Estimates from a network trained on simulations for materials that may not exist (not first-principles results)

Cs4Rb6Tl5Br15 (Immm)
functional: ML-r2SCAN+SOC
spin-splitting parameter α of the valence band: 0.0000 eV Å

tetragonal BaMnNi$_{2}$AlAs$_{2}$ (I4/mmm)
functional: ML-DFT-r2SCAN
Young's modulus: 92 GPa